Crystal & Space group & Functional & Intrinsic resistivity at 300 K [uOhm cm] \\
\hline
Sn$_3$NiMn$_6$Mg$_2$ & P3$_2$21 & ML-GGA-PBEsol & 136 \\
InCu$_2$Ge$_2$Bi$_4$P$_4$ & P-62m & ML-r²SCAN & 54 \\
Pt$_5$La & P6/mmm & ML-PBEsol + spin-orbit coupling & 27.2 \\
NiGaAl$_2$Y$_2$La$_{15}$ & R-3m & ML-r²SCAN & 194 \\
DyCuSnGa2 & I4mm & ML-r²SCAN & 24.1 \\
TiHf$_6$N$_8$ & P6$_3$mc & ML-r²SCAN & 59 \\
Zn$_2$La$_5$ & C2/c & ML-r²SCAN & 296 \\
Bi$_2$TaTi & P2/m & ML-r²SCAN & 28.8 \\
Sc$_3$Zr$_2$Si$_3$ & P6$_3$/mcm & ML-r²SCAN & 84 \\
Sc7B8O3 & P-3m1 & ML-r²SCAN & 22.6 \\
W$_2$Y$_2$Ge$_2$C & C2/m & ML-GGA-PBEsol & 40.8 \\
AuPdTe$_4$ & P2/m & ML-r²SCAN & 33.8 \\
AgNb3Se6 & Cmc21 & ML-r²SCAN & 198 \\
GaInSrBa & Amm2 & ML-r²SCAN & 109 \\
In$_2$AgLa$_8$ & Immm & ML-r²SCAN & 167 \\
Bi$_3$AlHf$_4$ & P6$_3$/mmc & ML-r²SCAN & 46.0 \\
W$_3$Nb$_{13}$ & Amm2 & ML-GGA-PBEsol & 13.5 \\
CuPdNb & P-6m2 & ML-r²SCAN & 13.5 \\
YSb & Fm-3m & ML-r²SCAN & 22.6 \\
ReBeTa & P6$_3$/mmc & ML-r²SCAN & 20.5 \\
Hf2Be2AlPd2 & R-3 & ML-r²SCAN & 71 \\
TaLaSi$_3$ & I4mm & ML-r²SCAN & 33.0 \\
In$_3$La$_2$Ge$_2$ & C2/m & ML-r²SCAN & 38.4 \\
Nb$_3$SiC & Cmcm & ML-r²SCAN & 37.3 \\
MgSb$_2$ & I4mm & ML-r²SCAN & 34.6 \\
Be$_4$Ge$_3$Si & P2$_1$/m & ML-r²SCAN & 31.6 \\
Ta$_2$Zr$_3$B$_4$C$_3$ & Pnma & ML-r²SCAN & 29.0 \\
Pt$_7$Ca$_3$B$_2$ & R-3m & ML-r²SCAN & 24.3 \\
BaRh2Ge2 & I4/mmm & ML-PBEsol + spin-orbit coupling & 21.6 \\
Al$_5$ZnTi$_4$ & P4/m & ML-r²SCAN & 24.2 \\
Si$_2$Ni$_9$SnPb$_6$ & Amm2 & ML-r²SCAN & 27.5 \\
Au$_5$Sr & P6/mmm & ML-PBEsol + spin-orbit coupling & 15.4 \\